Estimates for ideal, clean interfaces

formula & functional & remark & result \\
\hline
tetragonal SrHCl (001) with an orthorhombic V$_{2}$B$_{3}$ (010) overlayer & surrogate r²SCAN+rVV10 & this method failed a lab check: work of separation & work of interfacial separation 0.87 J m⁻² \\
W(110) on RuO2(110) (rutile structure) & surrogate r²SCAN+rVV10 & this method has passed no lab check, and failed one on pairs that react & work of separation (WoS) 4.13 J m⁻² \\
Nb(110) on WSi2(110) (molybdenum disilicide structure) & surrogate r²SCAN+rVV10 & this method has passed no lab check, and failed one on pairs that react & work of separation (WoS) 4.66 J m⁻² \\
rhombohedral TlBiS$_{2}$ (0001) with an orthorhombic ZrGe (010) overlayer & surrogate r²SCAN+rVV10 & this method failed a lab check: work of separation & work of interfacial separation 1.09 J m⁻² \\
P63/mmc PtSn(10-10) on I4/mcm BaTe2(112) & surrogate r²SCAN+rVV10 & this method failed a lab check: work of separation & work of interfacial separation 0.91 J m⁻² \\
cubic BeS (110) with a trigonal MgBr$_{2}$ (0001) overlayer & surrogate r²SCAN+rVV10 & - & work of interfacial separation 0.2 J m⁻² \\
TiAl(101) on MgTiO3(10−14) (ilmenite structure) & surrogate r²SCAN+rVV10 & this method failed a lab check: a work of adhesion's change between two substrates & work of separation (WoS) 1.67 J m⁻² \\
Pt$_{3}$Sn (111)–Si-ended A15-type Mo$_{3}$Si (110) interface & surrogate r²SCAN+rVV10 & this method has passed no lab check, and failed one on pairs that react & work of separation (WoS) 3.34 J m⁻² \\
orthorhombic BaCO$_{3}$ (100) with a cubic PdCu$_{3}$ (111) overlayer & surrogate r²SCAN+rVV10 & this method failed a lab check: work of separation & work of interfacial separation 0.73 J m⁻² \\
cubic Ag (100) with a hexagonal TiB$_{2}$ (10$\bar{1}$1) overlayer & surrogate r²SCAN+rVV10 & - & work of interfacial separation 2.28 J m⁻² \\
orthorhombic Ir$_{3}$Si$_{4}$ (100) with a cubic Ta (110) overlayer & surrogate r²SCAN+rVV10 & - & work of interfacial separation 4.31 J m⁻² \\
rhombohedral AgScO$_{2}$ (01$\bar{1}$2) with a cubic ZnSe$_{2}$ (100) overlayer & surrogate r²SCAN+rVV10 & - & work of interfacial separation 0.61 J m⁻² \\
tetragonal PbF$_{4}$ (001) with a tetragonal PdHg (101) overlayer & surrogate r²SCAN+rVV10 & this method failed a lab check: work of separation & work of interfacial separation 1.44 J m⁻² \\
cubic HfO$_{2}$ (111) with an orthorhombic Sr$_{2}$PdO$_{3}$ (001) overlayer & surrogate r²SCAN+rVV10 & - & work of interfacial separation 0.65 J m⁻² \\
trigonal Li$_{2}$CeP$_{2}$ (10$\bar{1}$1) with a tetragonal BaSe$_{3}$ (100) overlayer & surrogate r²SCAN+rVV10 & - & work of interfacial separation 0.8 J m⁻² \\
P63/m Ti3Se4(10-10) on Ia-3d Y3Al5O12(110) & surrogate r²SCAN+rVV10 & this method failed a lab check: work of separation & work of interfacial separation 1.99 J m⁻² \\